Estimated by a model fitted to DFT

- monoclinic HfO2 (P21/c, monoclinic), Li interstitial neighboring a Li interstitial (Li_i–Li_i): ML-estimated HSE pair binding energy ((Li_i-Li_i)^0 formed from Li_i^- + Li_i^+, isolated defects minus complex) 0.75 eV
- 4H-SiC (P63mc, hexagonal), vacancy on the Si sublattice neighboring a Ni interstitial (V_Si–Ni_i): ML-HSE (remark: shallow levels aren't counted) (+/0) thermodynamic transition level below the conduction band edge 2.6 eV